Surrogate-model predictions

| Crystal | Space group | System | Method | Remark | Result |
|---|---|---|---|---|---|
| alpha-quartz GeO2 | - | Ca on Ge's site next to N on O's site | estimated HSE06 | shallow levels aren't counted | thermodynamic +1/0 level above the valence band 2.34 eV |
| rutile SnO2 | P42/mnm | Ca_Sn-Mg_Sn complex | surrogate HSE06 | - | binding energy associated with Ca_Sn(0) + Mg_Sn(+1) → Ca_Sn–Mg_Sn(+1) 1.64 eV |
| anatase (TiO2) | - | Ta_Ti substitutional defect in the first coordination shell of the Y_Ti substitutional defect | estimated HSE06 | shallow levels aren't counted | location of ε(+1/0) above the valence band edge 0.88 eV |
| Hf0.5Zr0.5O2 in hafnia's polar orthorhombic form, with Hf and Zr in alternate (001) planes | - | Mg-on-Zr substitution adjacent to Zn at a site normally held by Zr | ML-HSE06 | shallow levels aren't counted | ε(0/-1) measured down from the conduction band edge 4.4 eV |
| Ta | - | I_Ta–V_Ta pair, bcc | ML-r2SCAN | - | kinetic barrier to long-range diffusion 1.18 eV |
| LaAlO3 | R-3c | migration of interstitial Hf, rhombohedral, charge +4 | ML-estimated r2SCAN | - | energy barrier for diffusion (excluding formation) 2.74 eV |
| hafnon (HfSiO4) | - | W on the Si site next to a Hf vacancy | ML-HSE06 | - | binding energy (positive if they attract) (W_Si(+2) + v_Hf(+1) → W_Si–v_Hf(+3)) -0.06 eV |
| silicon | - | S at a Si site next to an extra, interstitial Cu atom | ML-HSE06 | shallow levels aren't counted | transition level for +1/0 relative to the VBM 0.83 eV |